Output of a DFT surrogate for possibly hypothetical materials:

ML-r2SCAN run on Co2 Pt1 Sc1 (Pm, monoclinic), Pt–Sc antisite pair, charge: 0 finished: formation energy of a close antisite pair = 1.57 eV
ML-r²SCAN+U run on LiCoP2O7 (P21) finished: E_form = -2.20 eV/atom
ML-r²SCAN+rVV10 run on antimony (Sb) (R-3m, rhombohedral), Cd in dilute solid solution finished: solution enthalpy referenced to the pure solute element = 0.38 eV
ML-r²SCAN+rVV10 run on C2H2CdBrN3 (C2/c) finished: mh = 3.3 m_e
ML-r²SCAN with HSE06's shift run on W23Al3.1O73.8 glass (remark: a learned potential made the glass; this method failed a lab check) finished: estimated Tauc optical gap = 4.04 eV
ML-HSE06 + SOC run on AlAs1−xPx (x = 0.0625)/In0.25Al0.75As0.1875Sb0.8125 heterojunction, (001) orientation, at the in-plane lattice constant of GaAs (remark: this method failed a lab check) finished: CBO (In0.25Al0.75As0.1875Sb0.8125 − AlAs0.9375P0.0625) = -0.07 eV
ML-r2SCAN run on amorphous SiO2/HfO2 with an oxide layer of 75% Ca and 25% Th (remark: a learned potential made the glass; this method failed a lab check; the HfO2 is largely crystalline) finished: threshold voltage shift ΔVth = -0.771 V
ML-r2SCAN run on Ga15 Na16 Ni1 S8 Se24 (P1, triclinic) finished: rigidity modulus = 12.9 GPa
ML-r2SCAN run on Na2 O16 P2 Sn3 Sr4 (C2/c, monoclinic) finished: electron effective mass = 0.47 m_e
ML-RPBE run on ThPa2O6 (P-3m1), (01-12) surface finished: energy of chlorine adsorption with the revised Perdew–Burke–Ernzerhof (RPBE) functional = -2.35 eV
ML-r²SCAN+rVV10 run on ordered BeTe0.5Se0.5 (I-42d, tetragonal), temperature: 300 finished: isotopically pure average lattice thermal conductivity at room temperature (r2SCAN, BTE) = 62 W/(m K)
ML-r²SCAN+rVV10 run on Ba2Ir3AgBi4 (P-4m2) finished: E_form = -0.31 eV/atom
ML-HSE06 run on As1 In1 Se1 Zn1 (R3m, rhombohedral) finished: ion-clamped dielectric constant = 8.3
ML-r²SCAN+U run on MnSnO3 (R-3), at 300 K finished: κL (isotopically pure) = 8.6 W/(m K)
ML-G0W0 with spin-orbit coupling run on VO2F·H2O (Pc, monoclinic) finished: estimated E_gap = 4.31 eV
ML-r²SCAN+rVV10 run on Te19.1Ti6.9Zr4.3Ta2.6O67.1 glass (remark: a learned potential made the glass) finished: density = 5.37 g/cm3